Machine-learning estimates, not calculations

- bulk 2H-tungsten disulfide, lanthanum hopping between interstitial positions, triply positive: ML-r2SCAN meta-GGA migration barrier 1.46 eV
- wurtzite gallium nitride in P63mc, Si(Ga)-V(Ga) pair: ML-estimated HSE06 hybrid DFT binding energy (positive if they attract) (between neutral defects) 2.66 eV
- rutile titanium dioxide, beryllium–vacancy pair moving on the titanium sublattice, net charge -6: ML-predicted r2SCAN meta-GGA migration barrier 1.48 eV
- alpha-quartz silica in P3221, Be(i)-K(i) pair: surrogate HSE06 hybrid DFT (remark: shallow levels aren't counted) transition level below conduction band (+3/+1) 4.07 eV
- monoclinic hafnium oxide in P21/c, Br(O)-Sn(Hf) pair: ML-estimated HSE06 hybrid DFT binding energy (positive if they attract) (Br_O(+1) + Sn_Hf(0) → Br_O–Sn_Hf(+1)) 0.46 eV
- Sc2O3 in Ia-3, Ge migration by the interstitial mechanism, bixbyite, charge +4: ML-estimated HSE06 hybrid DFT migration barrier 2.05 eV
- GeO2 in P42/mnm, As migration by the interstitial mechanism, rutile, charge +1: ML-predicted r2SCAN meta-GGA migration barrier 0.79 eV
- wurtzite AlN in P63mc, Hf on Al's site next to interstitial Cr: ML-predicted HSE06 hybrid DFT binding energy (positive if they attract) (Hf_Al(+1) + Cr_i(+1) → Hf_Al–Cr_i(+2)) -0.22 eV
- hafnon (hafnium silicate), La(Si)-W(Si) pair: ML-estimated HSE06 hybrid DFT binding energy (positive if they attract) (between neutral defects) 3.22 eV
- In2O3 in Ia-3, C migration by the vacancy mechanism, bixbyite, on O's site, paired with a vacancy of O, charge 0: ML-r2SCAN meta-GGA migration barrier 2.11 eV
- tetragonal zirconia, carbon hopping between interstitial positions, net charge +4: surrogate r2SCAN meta-GGA migration barrier 1.37 eV
- wurtzite zinc oxide, gallium hopping between interstitial positions, singly positive: ML-estimated HSE06 hybrid DFT migration barrier 0.83 eV